Rough figures, taken from calculations and perturbed at random

Compound	Symmetry	Case	Method	Remark	Result
fluorite CaF2	-	O on the F sublattice as a nearest neighbour of an extra F atom between lattice sites	approximate HSE06	O_F–F_i(+1) has rearranged away from the named sites; the host may rearrange around O_F(+1)	fixed-charge binding energy for O_F(+1) + F_i(0) → O_F–F_i(+1) 1.45 eV
wurtzite AlN	P63mc	first-neighbour pair formed by substitutional Ca on the Al site and Ca on the Al sublattice	approximate HSE06	-	thermodynamic charge transition level (0/-1) from the valence band 1.09 eV